Rough figures, taken from calculations and perturbed at random

{"formula": "monoclinic HfO2", "sg": "P21/c", "case": "complex of Y replacing a Hf atom and a Cu_i interstitial", "xc": "approximate HSE06", "+1/0 thermodynamic level (from VBM) [eV]": 2.76}